# Machine-learning estimates for real and hypothetical materials

[ML-HSE06 + SOC] interface of AlGaN (Al content 12.5%) with In0.0625Al0.1875Ga0.75N grown on Al0.125Ga0.875N(0001) (remark: this method failed a lab check): valence band discontinuity ΔEv (positive if higher in Al0.125Ga0.875N) = 0.0 eV
[ML-HSE06 + SOC] interface of GaAsP (P content 25%) with GaAsP (P content 87.5%) grown on AlP(001) (remark: this method failed a lab check): valence band discontinuity ΔEv (positive if higher in GaAs0.75P0.25) = 0.5 eV
[ML-HSE06 + SOC] interface of gallium arsenide with InAlP (In content 93.75%) grown on In0.1875Al0.8125P(001) (remark: this method failed a lab check): valence band discontinuity ΔEv (positive if higher in GaAs) = 0.3 eV
[ML-HSE06 + SOC] interface of In0.25Ga0.75P0.375Sb0.625 with Hg0.625Cd0.375S0.875Se0.125 grown on GaAs(001) (remark: this method failed a lab check): valence band discontinuity ΔEv (positive if higher in In0.25Ga0.75P0.375Sb0.625) = 1.2 eV
[ML-HSE06 + SOC] interface of Al0.3125Ga0.6875As0.9375P0.0625 with gallium arsenide grown on Ge(110) (remark: this method failed a lab check): valence band discontinuity ΔEv (positive if higher in Al0.3125Ga0.6875As0.9375P0.0625) = -0.2 eV
[ML-HSE06 + SOC] interface of InAlSb (In content 50%) with InAlSb (In content 56.25%) grown on In0.5Al0.5Sb(001) (remark: this method failed a lab check): valence band discontinuity ΔEv (positive if higher in In0.5Al0.5Sb) = 0.0 eV
[ML-HSE06 + SOC] interface of GaAsSb (Sb content 62.5%) with InAlP (In content 81.25%) grown on AlP0.5625Sb0.4375(001) (remark: this method failed a lab check): valence band discontinuity ΔEv (positive if higher in GaAs0.375Sb0.625) = 1.2 eV
[ML-HSE06 + SOC] interface of In0.125Al0.6875Ga0.1875N with InAlN (In content 12.5%) grown on Al0.0625Ga0.9375N(0001) (remark: this method failed a lab check): valence band discontinuity ΔEv (positive if higher in In0.125Al0.6875Ga0.1875N) = 0.1 eV
[ML-HSE06 + SOC] interface of CdSSe (Se content 93.75%) with Zn0.5625Cd0.3125Mg0.125Se grown on GaAs(001) (remark: this method failed a lab check): valence band discontinuity ΔEv (positive if higher in CdS0.0625Se0.9375) = 0.2 eV
[ML-HSE06 + SOC] In0.5625Al0.1875Ga0.25As/InP on In0.25Ga0.75As(110) (remark: this method failed a lab check): valence band discontinuity ΔEv (positive if higher in In0.5625Al0.1875Ga0.25As) = 0.4 eV
[ML-HSE06 + SOC] interface of gallium arsenide with In0.3125Al0.0625Ga0.625As0.75P0.25 grown on GaAs(001) (remark: this method failed a lab check): valence band discontinuity ΔEv (positive if higher in GaAs) = 0.0 eV
[ML-HSE06 + SOC] In0.5Ga0.5Sb/CdSe on InP(001) (remark: this method failed a lab check): valence band discontinuity ΔEv (positive if higher in In0.5Ga0.5Sb) = 1.7 eV
[ML-HSE06 + SOC] AlSb/In0.875Ga0.125As on Ge(110) (remark: this method failed a lab check): valence band discontinuity ΔEv (positive if higher in AlSb) = 0.4 eV
[ML-HSE06 + SOC] interface of InGaAs (In content 93.75%) with AlGaSb (Al content 75%) grown on In0.625Al0.375As(001) (remark: this method failed a lab check): valence band discontinuity ΔEv (positive if higher in In0.9375Ga0.0625As) = -0.4 eV
[ML-HSE06 + SOC] interface of AlGaAs (Al content 6.25%) with In0.125Al0.5625Ga0.3125P grown on GaAs(001) (remark: this method failed a lab check): valence band discontinuity ΔEv (positive if higher in Al0.0625Ga0.9375As) = 0.6 eV
[ML-HSE06 + SOC] interface of AlAsSb (Sb content 81.25%) with aluminum antimonide grown on GaSb(001) (remark: this method failed a lab check): valence band discontinuity ΔEv (positive if higher in AlAs0.1875Sb0.8125) = -0.1 eV
[ML-HSE06 + SOC] interface of GaAsSb (Sb content 31.25%) with InAlAs (In content 6.25%) grown on GaAs(001) (remark: this method failed a lab check): valence band discontinuity ΔEv (positive if higher in GaAs0.6875Sb0.3125) = 1.0 eV
[ML-HSE06 + SOC] interface of Zn0.6875Mg0.3125S0.625Te0.375 with germanium grown on Ge(110) (remark: this method failed a lab check): valence band discontinuity ΔEv (positive if higher in Zn0.6875Mg0.3125S0.625Te0.375) = -1.3 eV
[ML-HSE06 + SOC] interface of InGaSb (In content 18.75%) with In0.75Al0.25P0.3125Sb0.6875 grown on GaSb(001) (remark: this method failed a lab check): valence band discontinuity ΔEv (positive if higher in In0.1875Ga0.8125Sb) = 0.3 eV
[ML-HSE06 + SOC] interface of In0.25Ga0.75As0.1875Sb0.8125 with In0.875Al0.125As0.8125P0.1875 grown on GaSb(110) (remark: this method failed a lab check): valence band discontinuity ΔEv (positive if higher in In0.25Ga0.75As0.1875Sb0.8125) = 0.6 eV
[ML-HSE06 + SOC] interface of AlGaAs (Al content 56.25%) with In0.0625Al0.625Ga0.3125As grown on GaAs(110) (remark: this method failed a lab check): valence band discontinuity ΔEv (positive if higher in Al0.5625Ga0.4375As) = 0.0 eV
[ML-HSE06 + SOC] interface of InAlP (In content 12.5%) with AlAsP (P content 25%) grown on In0.3125Al0.6875P(001) (remark: this method failed a lab check): valence band discontinuity ΔEv (positive if higher in In0.125Al0.875P) = -0.3 eV
[ML-HSE06 + SOC] interface of InGaAs (In content 75%) with In0.0625Al0.4375Ga0.5Sb grown on GaSb(001) (remark: this method failed a lab check): valence band discontinuity ΔEv (positive if higher in In0.75Ga0.25As) = -0.3 eV
[ML-HSE06 + SOC] Si0.78125Ge0.125Sn0.09375/Si0.46875Ge0.53125 on Si0.375Ge0.625(001) (remark: this method failed a lab check): valence band discontinuity ΔEv (positive if higher in Si0.78125Ge0.125Sn0.09375) = -0.1 eV
[ML-HSE06 + SOC] interface of GaAsP (P content 6.25%) with GaAsSb (Sb content 25%) grown on GaAs(001) (remark: this method failed a lab check): valence band discontinuity ΔEv (positive if higher in GaAs0.9375P0.0625) = -0.4 eV
[ML-HSE06 + SOC] interface of In0.125Al0.1875Ga0.6875As with ZnCdS (Zn content 68.75%) grown on Ge(110) (remark: this method failed a lab check): valence band discontinuity ΔEv (positive if higher in In0.125Al0.1875Ga0.6875As) = 1.5 eV
[ML-HSE06 + SOC] interface of In0.4375Ga0.5625As0.6875P0.3125 with AlAsP (P content 56.25%) grown on Al0.25Ga0.75As(001) (remark: this method failed a lab check): valence band discontinuity ΔEv (positive if higher in In0.4375Ga0.5625As0.6875P0.3125) = 0.7 eV
[ML-HSE06 + SOC] interface of Zn0.0625Cd0.75Mg0.1875S with AlGaAs (Al content 43.75%) grown on Al0.4375Ga0.5625As(110) (remark: this method failed a lab check): valence band discontinuity ΔEv (positive if higher in Zn0.0625Cd0.75Mg0.1875S) = -1.4 eV
[ML-HSE06 + SOC] interface of Al0.0625Ga0.9375As0.5Sb0.5 with AlAsP (P content 81.25%) grown on GaSb(110) (remark: this method failed a lab check): valence band discontinuity ΔEv (positive if higher in Al0.0625Ga0.9375As0.5Sb0.5) = 0.8 eV
[ML-HSE06 + SOC] In0.625Ga0.375As0.875Sb0.125/In0.25Ga0.75As0.75Sb0.25 on InP(001) (remark: this method failed a lab check): valence band discontinuity ΔEv (positive if higher in In0.625Ga0.375As0.875Sb0.125) = 0.0 eV
[ML-HSE06 + SOC] interface of ZnCdSe (Zn content 37.5%) with AlGaAs (Al content 50%) grown on GaAs0.9375P0.0625(001) (remark: this method failed a lab check): valence band discontinuity ΔEv (positive if higher in Zn0.375Cd0.625Se) = -0.5 eV
[ML-HSE06 + SOC] Al0.375Ga0.625As/In0.3125Ga0.6875P on Si0.25Ge0.75(001) (remark: this method failed a lab check): valence band discontinuity ΔEv (positive if higher in Al0.375Ga0.625As) = 0.2 eV